Machine-learning estimates, not calculations

Formula, Method, Interfacial work of separation [J/m²]
K(111) [Im-3m] covered by Sm(0001) [P63/mmc], ML-predicted r2SCAN+rVV10, 0.6